Machine-learning estimates for real and hypothetical materials (not simulated directly):

1. zinc metaphosphate [Pbcn], $\mathrm{O_{i}}$ defect: ML-r2SCAN with HSE06 band edges (remark: further charges may be stable) transition level above valence band (+1/0) 1.68 eV
2. K$_4$Tl$_3$ScO$_8$ [R$\bar{3}$m], $\mathrm{Ba_{K}}$ defect: ML-HSE06 (remark: further charges may be stable) transition level above valence band (+1/0) 2.27 eV
3. ZnBPO$_5$ [P3$_2$21], $\mathrm{v_{B}}$ defect: ML-r2SCAN with HSE06 band edges (remark: further charges may be stable) transition level above valence band (+1/0) 1.52 eV
4. Rb$_2$CaCdF$_6$ [P4/mbm], $\mathrm{Mg_{Cd}}$ defect: ML-DD-RSH-CAM (remark: further charges may be stable) transition level above valence band (+1/0) 3.01 eV
5. C$_{10}$H$_{16}$N$_2$O$_8$ [P$\bar{1}$], $\mathrm{v_{O}}$ defect: ML-HSE06 (remark: further charges may be stable) transition level above valence band (+1/0) 1.19 eV
6. Ca$_4$Ta$_2$O$_9$ [P2$_1$/c], $\mathrm{La_{Ca}}$ defect: ML-r2SCAN with HSE06 band edges (remark: further charges may be stable) transition level above valence band (+1/0) 5.10 eV
7. La2O2(SO4) [C2/c], F on O's site: ML-DD-RSH-CAM (remark: further charges may be stable) transition level above valence band (+1/0) 7.20 eV
8. BiAlO$_3$ [R3c], $\mathrm{F_{O}}$ defect: ML-r2SCAN with HSE06 band edges (remark: further charges may be stable) transition level above valence band (+1/0) 4.05 eV
9. CuZn2AlTe4 [I-42m], Si on Al's site: ML-r2SCAN+rVV10 with HSE06 band edges (remark: further charges may be stable) transition level above valence band (+1/0) 1.39 eV
10. Cd$_2$GeSiAs$_4$ [I$\bar{4}$], $\mathrm{Pr_{Cd}}$ defect: ML-r2SCAN+rVV10 with HSE06 band edges (remark: further charges may be stable; 4f levels left out) transition level above valence band (+1/0) 0.98 eV
11. GaAl$_3$N$_4$ [Pm], $\mathrm{Si_{Ga}}$ defect: ML-r2SCAN with HSE06 band edges (remark: further charges may be stable) transition level above valence band (+1/0) 4.89 eV
12. Ag$_2$BaSiS$_4$ [Pmn2$_1$], $\mathrm{P_{Si}}$ defect: ML-r2SCAN with HSE06 band edges (remark: further charges may be stable) transition level above valence band (+1/0) 1.67 eV